These calculated values have been blurred a little, so none is exact

formula, space group, system, functional, remark, result
diamond cubic Si, -, Au on Si's site next to P on Si's site, approximate HSE06, -, pair binding energy (Au_Si(0) + P_Si(+1) → Au_Si–P_Si(+1)) 0.44 eV
4H-SiC, P63mc, fluorine on the carbon site next to a carbon vacancy, approximate HSE06, -, binding energy (positive if they attract) (between neutral defects) 2.36 eV
cubic InP, F-43m, Si_In-Zn_In complex, approximate HSE06, -, binding energy (Fermi level at the conduction band's bottom) 0.4 eV
BN, F-43m, Be_B-C_N complex, approximate HSE06, -, neutral binding energy 1.81 eV
bixbyite In2O3, -, substitutional Ga on the In site and Si on the In sublattice side by side, approximate HSE06, -, defect-pair binding energy for Ga_In(0) + Si_In(+1) → Ga_In–Si_In(+1) 0.07 eV
monoclinic ZrO2, P21/c, nearest-neighbor pair of silicon at a zirconium site and fluorine replacing an oxygen atom, approximate HSE06, -, charge-neutral pair binding energy 0.69 eV
beta-Ga2O3, C2/m, Ge substituting for Ga next to Fe at a site normally held by Ga, approximate HSE06, -, energy released by the reaction Fe_Ga(0) + Ge_Ga(+1) → Fe_Ga–Ge_Ga(+1) -0.02 eV
cubic BAs, F-43m, nearest-neighbor pair of beryllium on the boron site and an As_B substitution, approximate HSE06, -, binding energy evaluated at the valence band's top 0.65 eV
cubic Y2O3, -, Ca substituting for Y as a nearest neighbour of the Si-on-Y substitution, approximate HSE06, -, pair binding energy (Ca_Y(-1) + Si_Y(+2) → Ca_Y–Si_Y(+1)) 1.01 eV
wurtzite AlN, P63mc, one Li atom in place of a host Al atom immediately neighbouring a single C atom replacing N, approximate HSE06, C_N–Li_Al can rearrange into a lower defect, binding energy in the neutral charge state 0.85 eV
α-quartz SiO2, P3221, N_O-P_Si complex, approximate HSE06, -, neutral complex dissociation energy 5.38 eV
HfSiO4, I41/amd, B substituting for Si paired with a missing O atom, approximate HSE06, -, binding energy (positive if they attract) (B_Si(-1) + v_O(+1) → B_Si–v_O(0)) 1.99 eV
diamond-cubic Ge, Fd-3m, one As atom in place of a host Ge atom with an extra O atom between lattice sites as its nearest neighbour, approximate HSE06, -, binding energy of the +1 complex 0.03 eV
rutile TiO2, -, complex of a Nb atom occupying a Ti site and a H_i interstitial, approximate HSE06, sensitive to the host's soft mode, "complex binding energy, Nb_Ti(+1) + H_i(+1) → Nb_Ti–H_i(+2) -0.06 eV"
zinc-blende GaAs, -, Si on As's site next to interstitial Li, approximate HSE06, -, binding energy (positive if they attract) (Fermi level at the valence band's top) 0.57 eV
β-Si3N4, -, C replacing a Si atom next to an O_N substitution, approximate HSE06, some electrons of C_Si–O_N(-3) may be the host's own; the host may rearrange around O_N(-1), binding energy of the pair in charge state -3 1.2 eV